Output of a DFT surrogate for known or invented materials

ML-r2SCAN+rVV10 with HSE06 band edges run on MgNb2O6(010) (Pbcn) with a VNi3(101) (I4/mmm) overlayer (remark: this method failed a lab check) finished: barrier height Φ_Bn = 0.92 eV
ML-r2SCAN+rVV10 with HSE06 band edges run on NdAlO3(10-11) (R-3c) with a WB(112) (I41/amd) overlayer (remark: this method failed a lab check; 4f levels left out) finished: barrier height Φ_Bn = 1.84 eV